Crystal	Symmetry	System	Method	Remark	Result
yttrium oxide (110) covered by Ni₃Sn₄(100)	-	-	ML-r²SCAN+rVV10 with HSE06 band edges	this method failed a lab check	Schottky barrier Φn 2.03 eV
Pb2ThHfS6	P21/c	Hf on Th's site, in the growth that favours it most	ML-r²SCAN with HSE06 band edges	further charges may be stable	defect formation energy with EF halfway between the VBM and CBM 0.30 eV
PdGa₅ in contact with InAlAs₂(110)	-	-	ML-r²SCAN with HSE06 band edges	this method failed a lab check	Schottky barrier Φn 0.66 eV
CuPd₆Mn₂	P4₂/mnm	-	ML-HSE06 hybrid DFT	-	predicted band gap 0.00 eV
GaPPt₈	Fd3̄m	-	ML-r2SCAN meta-GGA	-	heat of formation -0.25 eV per atom
AlₓGa₁₋ₓAs (x = 0.125)/Cd₀.₈₇₅Mg₀.₁₂₅S₀.₈₇₅Se₀.₁₂₅ heterojunction, strained to GaAs (110)	-	-	ML-HSE06 with spin–orbit coupling	this method failed a lab check	VBO (Al₀.₁₂₅Ga₀.₈₇₅As − Cd₀.₈₇₅Mg₀.₁₂₅S₀.₈₇₅Se₀.₁₂₅) 1.29 eV
ZnCu₂SiTe₄	Pc	vacancy on the Si sublattice (V_Si)	ML-HSE06 hybrid DFT	further charges may be stable	(0/-1) level relative to the valence band maximum 0.41 eV
Ga₂CaP₂O₇	R32	(0001) facet, from the bulk band edges	ML-HSE06 hybrid DFT	-	E_vac − E_VBM 5.76 eV
α-FeSi2 on BAs(001)	-	-	ML-r²SCAN with HSE06 band edges	this method failed a lab check	Schottky barrier Φn 1.31 eV
silicon with an a-MgSe overlayer	-	-	ML-r²SCAN with hybrid band edges	a learned potential made the glass; this method failed a lab check	conduction band offset (CBO, MgSe relative to Si) 1.14 eV
melt-quenched amorphous In–Ge–Si–Te (7 at.% In, 16 at.% Ge, 11 at.% Si and 66 at.% Te)	-	-	ML-r²SCAN+rVV10	a learned potential made the glass	mass density ρm 5.14 g/cm³
ruthenium aluminide (110) bonded to diplatinum silicide (100)	-	-	ML-r²SCAN+rVV10	this method failed a lab check	work of separation (WoS) 3.73 J m⁻²
ordered In₀.₃₇₅Ga₀.₁₂₅Al₀.₅As	P4̄	-	ML-HSE06 hybrid DFT	-	predicted band gap 1.71 eV
Zn₂FeHf₆	P6̄2m	neutral vacancy on the Zn sublattice (V_Zn), Zn-rich	ML-r2SCAN meta-GGA	-	energy of formation 2.20 eV
Al₂InN₃	Cc	vacancy on the N sublattice (V_N)	ML-r²SCAN with HSE06 band edges	further charges may be stable	(0/-1) level relative to the valence band maximum 3.42 eV
AgMg(110) bonded to magnesium tungstate (010)	-	-	ML-r²SCAN+rVV10	this method failed a lab check	work of separation (WoS) 0.71 J m⁻²